Surrogate-model predictions

ceria (CeO2), Ag on Ce's site next to interstitial N / surrogate hybrid DFT (HSE06) (remark: shallow levels aren't counted) / ε(0/-) − E$_{v}$ 1.79 eV
baddeleyite-type hafnium oxide, nitrogen-sodium pair ($\mathrm{N_{O}}$–$\mathrm{Na_{i}}$) / ML-predicted hybrid DFT (HSE06) / association energy (($\mathrm{N_{O}}$–$\mathrm{Na_{i}}$)$^{3+}$ from $\mathrm{N_{O}}^{2+}$ + $\mathrm{Na_{i}}^{+}$, energy released on pairing) -0.39 eV
rutile titanium dioxide, migration of the $\mathrm{Lu_{Ti}}$–$\mathrm{V_{Ti}}$ pair, net charge -5 / surrogate DFT (r2SCAN) / migration barrier 2.11 eV
monoclinic ZrO2 in P21/c, Ba on Zr's site next to Te on O's site / surrogate hybrid DFT (HSE06) (remark: shallow levels aren't counted) / E$_{c}$ − ε(2+/0) 3.3 eV
α-quartz SiO2 in P3221, Ba on Si's site next to N on O's site / surrogate hybrid DFT (HSE06) / association energy (neutral pair from neutral constituents, energy released on pairing) 2.79 eV
4H-SiC in P63mc, S on C's site next to Sn on C's site / ML-predicted hybrid DFT (HSE06) (remark: shallow levels aren't counted) / ε(+/0) − E$_{v}$ 2.68 eV
HfSiO4 in I41/amd, Si on Hf's site next to Ta on Si's site / surrogate hybrid DFT (HSE06) / association energy (($\mathrm{Si_{Hf}}$–$\mathrm{Ta_{Si}}$)$^{+}$ from $\mathrm{Si_{Hf}}^{0}$ + $\mathrm{Ta_{Si}}^{+}$, energy released on pairing) 0.71 eV
h-BN, Zn on B's site next to a vacancy of N / estimated hybrid DFT (HSE06) (remark: shallow levels aren't counted) / ε(+/0) − E$_{v}$ 0.64 eV